## Ag5H2C5N5 (R-3m)
ML-r2SCAN+rVV10 results
shear modulus μ: 9 GPa

## CaSc3Mn4AsPd8 (R-3m)
ML-DFT-r2SCAN results
shear modulus μ: 34 GPa